Estimates, from a fitted model

For each compound: ML-estimated volume modulus [GPa]; ML-estimated heat of formation [eV/atom]; ML-estimated total thermal conductivity [W/(m K)]; ML-estimated highest Raman-active frequency [cm⁻¹]; ML-estimated Debye θ [kelvins]
ScBr3 = 15.5 -1.99 1.70 283 165
MgTa2S6 = 46.4 -1.20 4.65 403 253
BeCo2F8 = 24.8 -2.47 2.92 818 350
Mg(BrO3)2 = 21.3 -0.62 2.19 896 279
Fe2P6C4Se3 = 41.9 0.19 6.5 1241 318
LiCoBO3 = 101 -2.18 3.88 1303 570
Al2In2Se3S3 = 33.3 -0.97 1.08 483 228
As2Te2.95Se0.05 = 33.7 -0.05 1.01 198 181
LaO2 = 146 -3.27 6.0 689 412
CaAl9Ge = 68 -0.18 25.8 353 404
Ca5In3 = 32.7 -0.46 5.4 194 226
Be3Al2Si3O12 [Ia-3d] = 198 -3.23 8.2 1148 914
CoBiSeO [P4/nmm] = 73 -0.73 2.70 476 207
ZnCo = 147 -0.11 43.7 253 401
La2ZrNbO6 = 151 -3.49 2.53 705 413
Pr2Sn2S7 = 69 -1.40 0.99 345 290
NaMoTaO6 = 77 -2.47 2.27 1004 362
ClOSc = 42.5 -3.34 8.3 604 358
Cs4NaCrTe2S2 = 17.6 -1.15 0.51 345 129
CrAg5Te4 = 45.0 -0.19 0.386 214 140
Hf2GeC [P6_3/mmc] = 190 -0.92 27.0 577 378
Li4DyCoIrC5 = 94 -0.19 8.9 1389 381
Tl2Ti4O = 131 -0.91 1.71 485 276
AuAsO4 = 24.2 -0.82 7.0 887 201
PbBiSeO = 60 -0.80 0.81 364 171
Y2ZrIr2 [P4/mbm] = 116 -0.77 13.5 214 212
TmP = 99 -1.74 9.8 238 345
ordered Sr0.5Ca0.5GeO3 = 99 -2.65 2.83 888 454
MgB6 = 168 -0.18 22.2 1062 1127
Mn3Re2O7 = 148 -1.84 3.60 711 398
Sc0.67Sn0.33F3.1 = 61 -3.67 5.2 646 412
Sn4Pd0.92Pt0.08 = 74 -0.29 20.3 163 216